| Compound | Symmetry | Case | Method | Surface energy [J/m²] |
|---|---|---|---|---|
| Tl3As5S4(10-14) slab | R-3m | - | ML-r²SCAN | 0.20 |
| Pb2K2O3(100) slab | I213 | - | ML-r²SCAN | 0.48 |
| CaSc10O16 | R3m | (0001) surface | ML-r²SCAN | 1.05 |
| Cu7Ru3(211) slab | Im-3m | - | ML-r²SCAN | 1.92 |
| Co3Sc11MgO24(1-10) slab | P1 | - | ML-r²SCAN | 1.17 |
| In3Te2S(010) slab | Imm2 | - | ML-r²SCAN | 0.19 |
| Zr4Al3 | P6/mmm | (21-30) surface | ML-r²SCAN | 2.01 |
| Ir2Sc2ThY6O18(1-10) slab | P1 | - | ML-r²SCAN | 1.35 |
| Fe11Co2Pt3 | Pm-3m | (221) surface | ML-r²SCAN | 2.42 |
| Cd2Tb4BaSe11S4(310) slab | Fd-3m | - | ML-r2SCAN+rVV10 | 0.62 |
| NaBiGe2P4 | Pc | (010) surface | ML-r²SCAN | 0.48 |
| PdCe2Si3(20-21) slab | P6/mmm | - | ML-r²SCAN | 1.27 |
| Ti15Zn17N32(010) slab | P1 | - | ML-r²SCAN | 1.50 |
| Mn2W | Cmcm | (021) surface | ML-GGA-PBEsol | 3.52 |
| Pd2La2S5(001) slab | Amm2 | - | ML-r2SCAN+rVV10 | 0.75 |
| YIrC4N4(100) slab | I4/m | - | ML-r²SCAN | 0.39 |